Estimates, from a fitted model

For each compound: ML-estimated elastic constant C44 [gigapascals]; ML-estimated Debye temperature [K]; ML-estimated atomic volume [Å³]; ML-estimated shear modulus [GPa]
PtSn1.41Sb1.59 is 41.0 233 25 45.4
SN₂ is 3.86 209 16.8 5.6
RhTiTa (Im3̄m, cubic) is 76 313 15.9 77
Ba₂NCl is 20.0 203 27 20.4
CuF is 16.0 233 13.4 14.3
Ti₂MgBaO₆ is 67 482 11.7 74
Al₀.₈Pd₄.₇₄Co₁.₅₈W₀.₈₈ is 106 337 13.9 80
ZnCsCl₃ is 5.5 152 30 6.9